Approximate values from a learned model for possibly hypothetical materials (not calculations):

an ML model of a dielectric-dependent hybrid+SOC run on NaNbO₃/Ba₀.₅Ca₀.₅Hf₀.₇₅Ge₀.₂₅O₃ heterostructure, (001) orientation, at the in-plane lattice constant of SrTiO₃ (remark: this method failed a lab check) finished: hole barrier from the first layer into the second = 0.21 eV
ML-r2SCAN meta-GGA run on Al₂GaY [P4/mmm] finished: plasma frequency = 6.35 eV